the SrZn2P2 (01-11) surface in P-3m1, trigonal was studied in ML-r²SCAN, where its VBM depth below vacuum equals 3.77 eV. Re in Pt at 650 K was studied in ML-r²SCAN, where its Gibbs free energy of grain boundary segregation equals 0.00 eV. Within ML-r²SCAN, the ordered Mg0.5Zn1.5Au (110) surface in Immm, orthorhombic is found to have a work function Φ of 4.23 eV. Within ML-r²SCAN with HSE06 band edges, the platinum dibismuthide/AlGaN2(10-10) interface (remark: this method failed a lab check) is found to have a Schottky barrier to the conduction band of 2.13 eV. the ZnGeO2 (100) surface in P2_1/c, monoclinic was studied in ML-r²SCAN+U, where its VBM depth below vacuum equals 6.00 eV. the Mo2C (11-21) surface in P-31m, trigonal was studied in ML-BEEF-vdW, on RPBE's structures, where its ΔE_ads of H* (DFT, BEEF-vdW) equals -0.89 eV. AgCaP3O9 in P-1, triclinic was studied in ML-r²SCAN, where its low-frequency dielectric constant equals 6.8. CsGaO2 in R-3c, rhombohedral was studied in ML-r²SCAN (remark: without LO-TO splitting), where its ω_max(Γ) equals 785 1/cm. Within ML-r²SCAN, the YHf3Ni2 (10-12) surface in P6_3/mmc, hexagonal is found to have a specific surface energy of 1.70 J/m^2. Within ML-r²SCAN+rVV10, the lead(II) oxide (001)/palladium(001) interface (remark: this method failed a lab check) is found to have a work of separation W_sep of 1.35 J/m^2. Rb9Ca6Bi2F28 in P-1, triclinic was studied in ML-r²SCAN+rVV10, where its hole eff. mass equals 15.2 m_e. the Pt3Zn/SiGe(110) interface was studied in ML-r²SCAN, where its interfacial energy γ equals -1.37 J/m^2.